Values estimated by a neural network for real and hypothetical materials (not calculations):

Compound	Symmetry	Theory	Electron density-of-states effective mass [m_e]
Cs2LiCeF6	Fm-3m	ML-r2SCAN+U	26
Ca3Mg4Se4S3	Pm-3m	ML-HSE06+SOC	0.6
NaBa3OsO6	R-3c	ML-r2SCAN meta-GGA	9
SO3	P21/c	ML-r2SCAN meta-GGA	0.8
MgHF3	Cmc21	ML-r2SCAN+rVV10	0.6
BaAgVO4	P-1	ML-r2SCAN meta-GGA	5
Ca2AlH7	C2/c	ML-r2SCAN meta-GGA	1.8
FeTi3V2(PS4)6	P1	ML-r2SCAN+U	7
SrCrF5	Pbcm	ML-r2SCAN meta-GGA	7
TlInCl2	P4mm	ML-r2SCAN+rVV10	0.7
(C4H4As2)(C4H4O4)	P-1	ML-r2SCAN+rVV10	4
RbGa2PtRhS7	P-1	ML-r2SCAN meta-GGA	3
Bi2NiF8	C2/m	ML-r2SCAN+U	11
Ca2Sr2P2O	I4/mmm	ML-r2SCAN+rVV10	0.4
BiMg2CrO6	P1	ML-r2SCAN+U	2.1
Na2Co2Bi12O21	C2/c	ML-r2SCAN+U	1.0
NaNbO3	Pnma	ML-r2SCAN meta-GGA	1.8
Zr7I6Br8	R3	ML-r2SCAN meta-GGA	4
Rb3Ac(AsO4)2	P-3m1	ML-r2SCAN meta-GGA	0.5
LiSrBr3	P-3	ML-r2SCAN+rVV10	0.4
EuP2H4O8	P1	ML-r2SCAN+rVV10	0.4
SrAg2Sn2Cl8	Pnn2	ML-r2SCAN+rVV10	1.8
Cs2CdBrH3	Immm	ML-r2SCAN+rVV10	0.7
Li2BeCl4	P-3m1	ML-r2SCAN meta-GGA	0.5
C22H26MgN4O6	C2	ML-r2SCAN+rVV10	8
Fr2TlLuF6	Fm-3m	ML-r2SCAN+rVV10	1.7
BaMg2TiO5	Immm	ML-r2SCAN meta-GGA	4
Na3Sc3HfSe8	R-3m	ML-r2SCAN meta-GGA	1.1
BiCoVO5	P-6	ML-r2SCAN+U	5
C6H13F2BrO5	P-3m1	ML-r2SCAN+rVV10	4
Rb2ThI3Br2Cl	I4mm	ML-r2SCAN+rVV10	10
C12H12N10NiO4W2	P-1	ML-r2SCAN+rVV10	6